{"compound": "AlP(110) (F-43m)/GeAsSe(001) (Pnna) junction", "method": "ML-r2SCAN+rVV10 with HSE06 band edges", "VBO (film relative to the substrate) [eV]": 0.08}
{"compound": "O7 P2 Sn1(120)", "space_group": "P212121, no. 19", "method": "ML-r²SCAN", "E_surf [J m-2]": 1.12}
{"compound": "Pb(111) bonded to pseudobrookite-structured Ta3N5(110)", "method": "ML-r2SCAN+rVV10 with HSE06 band edges", "Schottky barrier Φn [eV]": 0.28}
{"compound": "Re(0001) bonded to FeB-structured ZrSi(210)", "method": "ML-r2SCAN+rVV10", "remark": "this method failed a lab check", "ideal work of separation [J m-2]": 3.95}
{"compound": "Al0.375Ga0.625As0.875P0.125/Al0.375Ga0.625As on GaAs(001)", "method": "ML-HSE06+SOC", "remark": "this method failed a lab check", "VBO (first layer relative to the second layer) [eV]": -0.04}
{"compound": "B2 Ca2 O5(211)", "space_group": "P21/c, no. 14", "system": "from the bulk band edges", "method": "ML-r²SCAN", "ionization energy [eV]": 6.22}
{"compound": "Mg2 O1 S1", "space_group": "P3m1, no. 156", "system": "Mg-site Pd", "method": "ML-r2SCAN+rVV10 with HSE06 band edges", "remark": "further charges may be stable", "trap level Et − Ev (0/+) [eV]": 1.07}
{"compound": "K3VO3S", "space_group": "P21/m", "system": "Mo on V's site", "method": "ML-DD-RSH-CAM", "remark": "further charges may be stable", "trap level Et − Ev (0/+) [eV]": 3.89}